Estimates for ideal, clean interfaces

compound; theory; remark; work of separation W_sep [J/m2]
I4/mcm Pt3Ge(112) on Pnma Cr3C2(001); estimated r2SCAN+rVV10; -; 3.9
cubic ZnSe(110) with a tetragonal Ba2CaWO6(112) overlayer; estimated r2SCAN+rVV10; -; 0.9
cubic LaB6(111) with a cubic Laves phase NdMg2(111) overlayer; estimated r2SCAN+rVV10; -; 2.3
Pm-3m TbHg(111) on P-31m Ta2N(0001); estimated r2SCAN+rVV10; -; 3.6
hexagonal LaGa2(0001) with a rhombohedral Zr3O(0001) overlayer; estimated r2SCAN+rVV10; -; 3.4
orthorhombic ZrTe5(010) with an orthorhombic CrB(111) overlayer; estimated r2SCAN+rVV10; -; 0.7
P-3m1 SnS2(0001) on Immm Rb2PtS2(011); estimated r2SCAN+rVV10; -; 0.4
hexagonal Cd(0001) with an orthorhombic Ru5Si3(100) overlayer; estimated r2SCAN+rVV10; -; 2.4
hexagonal LaZn5(0001) with a rhombohedral NiS(11-20) overlayer; estimated r2SCAN+rVV10; -; 2
Fm-3m Th(111) on I41/amd CaCrO4(110); estimated r2SCAN+rVV10; this method failed a lab check: work of separation; 3
trigonal ThCu2P2(0001) with a tetragonal CoSn2(110) overlayer; estimated r2SCAN+rVV10; this method failed a lab check: work of separation; 1
tetragonal V3B2(201) with a cubic FeRh(110) overlayer; estimated r2SCAN+rVV10; -; 5
tetragonal SnO(001) with a cubic ZnSe(100) overlayer; estimated r2SCAN+rVV10; -; 0.5
antifluorite K2Te(111) with a B3 BeTe(110) overlayer; estimated r2SCAN+rVV10; -; 0.2
α-Ti3SiC2(10-12) with a cubic HoTe(100) overlayer; estimated r2SCAN+rVV10; -; 1.6
orthorhombic Ir2Si(010) with a hexagonal Ti(0001) overlayer; estimated r2SCAN+rVV10; -; 5.8